At the ML-r2SCAN+rVV10 level, P41212 MgAs4(100) on Pm-3m ScPt3(100) (remark: this method failed a lab check) shows an interface separation energy of 2.31 J m-2. According to ML-r2SCAN+rVV10, an orthorhombic V2B3(010)/cubic BaZrO3(100) stack (remark: this method failed a lab check) has an interface separation energy of 2.85 J m-2.